Estimates, from a fitted model

For each compound: ML-estimated volume per atom V₀ [Å³]; ML-estimated polycrystalline Young's modulus [GPa]; ML-estimated formation enthalpy [eV/atom]; ML-estimated compression modulus [gigapascals]; ML-estimated Debye temperature [K]
RbLaMgWO₆: 13.2, 160, -2.9, 120, 401
Mg2As1.4P0.6O7: 11.5, 140, -2.4, 110, 568
Ga7FeO12: 10.5, 220, -2.2, 200, 562
Sb₃AgO₈ (P2₁/c): 12.3, 170, -1.4, 150, 434
Cs2Mn3Se4: 30, 28, -1.1, 21, 163
NaHGe₃Ni₂O₉ (P1̄): 11.4, 110, -1.7, 100, 457
La₂Ru₅C₃ (lanthanum ruthenium carbide): 14.8, 190, -0.30, 180, 345
Sr₂CdCu₂S₂O₂: 16.7, 100, -1.7, 73, 286